Surrogate-model predictions for known or invented materials (not calculations)

Crystal & Space group & Case & Method & Remark & Result \\
\hline
Sn(OH)Br & C2/m, #12 & Mo$_\text{H}$ defect & ML-DFT-HSE06 & further charges may be stable & trap level E$_t$ − E$_v$ (1+/0) 1.62 eV \\
Ba$_2$GaAl$_3$(001) surface & Pmm2, #25 & - & ML-RPBE & - & DFT-RPBE adsorption energy E$_{ads}$ of O -1.78 eV \\